Surrogate-model predictions

| Compound | Theory | Remark | Work of separation [J/m²] |
|---|---|---|---|
| Pm-3m HfIr3(111) grown on R-3 NaBiO3(0001) | ML-predicted r2SCAN+rVV10 | this method failed a lab check: work of separation | 3.82 |